A fitted model's guesses for known or invented materials (not calculations)

## interface between In(101) and Ti2N(101) (anti-rutile type)
ML-r²SCAN+rVV10 results
remark: this method failed a lab check
ideal work of separation (W_sep): 2.33 J m-2

## interface between W(110) and BeO(11−20) (wurtzite type)
ML-r²SCAN+rVV10 results
remark: this method failed a lab check
ideal work of separation (W_sep): 1.14 J m-2

## Ag(111) on NbB(111) (CrB structure)
ML-r²SCAN+rVV10 results
remark: this method failed a lab check
ideal work of separation (W_sep): 2.50 J m-2

## Fe(110) on IrO2(100) (rutile structure)
ML-r²SCAN+rVV10 results
remark: this method failed a lab check
ideal work of separation (W_sep): 4.12 J m-2

## interface between Ca(001) and OsO2(110) (rutile type)
ML-r²SCAN+rVV10 results
remark: this method failed a lab check
ideal work of separation (W_sep): 3.74 J m-2

## interface between In(101) and Al2O3(01−12) (corundum structure)
ML-r²SCAN+rVV10 results
remark: this method failed a lab check
ideal work of separation (W_sep): 0.62 J m-2

## interface between Bi(0001) and NaF(110) (rock salt type)
ML-r²SCAN+rVV10 results
remark: this method failed a lab check
ideal work of separation (W_sep): 0.24 J m-2

## interface between Ag(111) and NaCl(001) (rock salt type)
ML-r²SCAN+rVV10 results
remark: this method failed a lab check
ideal work of separation (W_sep): 0.37 J m-2